Q: What does ML-r²SCAN+rVV10 shifted to the HSE06 gap give for Ge15H18Cl2O3 (P-1)?
A: The refractive index at long wavelengths is 2.2.

Q: What does ML-r²SCAN shifted to the HSE06 gap give for Sn₂Pd₃O₈ (C2/m)?
A: The refractive index at long wavelengths is 2.8.